# Predictions of a model fitted to DFT

Ga6Pt4Ba (No. 187)
functional: ML-r2SCAN
cohesive energy E_c: 4.5 eV atom⁻¹

TiGeCN4 (No. 44)
functional: ML-r2SCAN+rVV10
cohesive energy E_c: 5.6 eV atom⁻¹

Au2Sn3AgS3 (No. 2)
functional: ML-r2SCAN
cohesive energy E_c: 3.4 eV atom⁻¹

PaCuKS3 (No. 63)
functional: ML-r2SCAN+rVV10
cohesive energy E_c: 5.1 eV atom⁻¹

Tl2IrNH3Cl5 (No. 62)
functional: ML-r2SCAN
cohesive energy E_c: 3.2 eV atom⁻¹

beryllium sulfate (No. 62)
functional: ML-r2SCAN
cohesive energy E_c: 4.9 eV atom⁻¹

Ac2Pd9Hf (No. 123)
functional: ML-r2SCAN
cohesive energy E_c: 5.1 eV atom⁻¹

Al2Ni2TaLa (No. 164)
functional: ML-r2SCAN
cohesive energy E_c: 5.2 eV atom⁻¹